Surrogate-model predictions

estimated r2SCAN+rVV10 predicts that tetragonal Sr2TiO4(110) with a bcc W(110) overlayer (remark: this method failed a lab check: work of separation) has a work of separation of 1.54 J/m².
estimated r2SCAN+rVV10 predicts that R-3m PtCoO2(01-12) on Im-3m K(110) has a work of separation of 1.2 J/m².
estimated r2SCAN+rVV10 predicts that I-4 Cu2ZnSnS4(001) on I41/amd In2S3(001) has a work of separation of 0.86 J/m².
estimated r2SCAN+rVV10 gives P63/mmc RhTe(10-10) on P63/mmc V2AlC(0001) a work of separation of 3.62 J/m².
estimated r2SCAN+rVV10 gives Pm-3m ZrRu(100) on P63/mmc Ti(10-10) a work of separation of 5.72 J/m².
estimated r2SCAN+rVV10 gives tetragonal YSi2(001) with a cubic TaIr3(110) overlayer a work of separation of 5.4 J/m².
estimated r2SCAN+rVV10 gives Ta(110) on top of SnO2-terminated BaSnO3(001) (remark: this method failed a lab check: a work of adhesion's change between two substrates) a work of separation of 3.42 J/m².
estimated r2SCAN+rVV10 gives L12 VRh3(100) with an orthorhombic Nb2B3(010) overlayer a work of separation of 4.71 J/m².